Estimated by a model fitted to DFT

formula & functional & remark & ideal work of separation [J m⁻²] \\
\hline
Cr₂AlC(0001) on FeAl₆(111) & ML-r2SCAN+rVV10 & - & 4.34 \\
MgO(100) on SrGeTeO₆(112̄0) & ML-r2SCAN+rVV10 & - & 0.74 \\
Fe₂B(211) on AuSn(0001) & ML-r2SCAN+rVV10 & - & 2.7 \\
LaPt₂(100) on TiIr₃(110) & ML-r2SCAN+rVV10 & - & 3.99 \\
P-62m Pd2Si(11-21) on P-6m2 LiPd(0001) & ML-r2SCAN+rVV10 & - & 2.89 \\
Sm₂O₂S(0001) on Sr₂PdO₃(001) & ML-r2SCAN+rVV10 & - & 1.1 \\
Zn(0001) on litharge-structured SnO(001) & ML-r2SCAN+rVV10 & this method failed a lab check: a work of adhesion's change between two substrates & 0.41 \\
YNi₂(100) on BaSe₃(001) & ML-r2SCAN+rVV10 & this method failed a lab check: work of separation & 3.71 \\
Re(101̄0) on SrGa₄(112) & ML-r2SCAN+rVV10 & - & 2.91 \\
P63/m Nb3S4(11-20) on P-3m1 TiTe2(0001) & ML-r2SCAN+rVV10 & - & 0.33 \\
Al(001) on MgCO3(10−14) (calcite structure) & ML-r2SCAN+rVV10 & this method failed a lab check: a work of adhesion's change between two substrates & 0.34 \\
Pd(111) on rock salt-structured KBr(001) & ML-r2SCAN+rVV10 & this method failed a lab check: a work of adhesion's change between two substrates & 0.59 \\